# Output of a DFT surrogate for materials that may not exist (not simulated directly)

Formula; Method; Remark; Static dielectric constant ε_0
amorphous yttrium hafnium oxynitride (Hf/(Y+Hf) = 0.4, N/(N+O) = 0.22); ML-DFT-r2SCAN; a learned potential made the glass; 20.5
amorphous Si65Hf35 oxynitride with 42% N; ML-DFT-r2SCAN; a learned potential made the glass; 10.6
amorphous W0.13Te0.87; ML-DFT-r2SCAN; a learned potential made the glass; 30.1
amorphous Te58Ge25Ti14Ga3 oxide; ML-DFT-r2SCAN; a learned potential made the glass; 17.0
amorphous Sb0.28N0.16Te0.23S0.33; ML-DFT-r2SCAN; a learned potential made the glass; 28.3
amorphous Al0.62Si0.29Zr0.09O1.69; ML-DFT-r2SCAN; a learned potential made the glass; 7.9
amorphous Nb0.49La0.34Ba0.17O1.905; ML-DFT-r2SCAN; a learned potential made the glass; 19.6
amorphous Pb71Si15Na14 oxide; ML-DFT-r2SCAN; a learned potential made the glass; 16.8
amorphous aluminum silicon boron lanthanum oxynitride (Si/(Al+Si+B+La) = 0.22, B/(Al+Si+B+La) = 0.22, La/(Al+Si+B+La) = 0.18, N/(N+O) = 0.31); ML-DFT-r2SCAN; a learned potential made the glass; 10.7
amorphous Ta0.36Ge0.32Te0.32; ML-DFT-r2SCAN; a learned potential made the glass; 20.6
amorphous Al0.9Ti0.1O1.55; ML-DFT-r2SCAN; a learned potential made the glass; 9.8
amorphous Ti61La24Ta15 oxide; ML-DFT-r2SCAN; a learned potential made the glass; 27.0
amorphous titanium magnesium oxynitride (Mg/(Ti+Mg) = 0.24, N/(N+O) = 0.13); ML-DFT-r2SCAN; a learned potential made the glass; 27.1
amorphous Y0.45Si0.31Hf0.19Ti0.05O1.775; ML-DFT-r2SCAN; a learned potential made the glass; 13.9
amorphous silicon tantalum lanthanum oxynitride (Ta/(Si+Ta+La) = 0.32, La/(Si+Ta+La) = 0.18, N/(N+O) = 0.21); ML-DFT-r2SCAN; a learned potential made the glass; 12.7
amorphous Zr0.34As0.37Te0.29; ML-DFT-r2SCAN; a learned potential made the glass; 22.7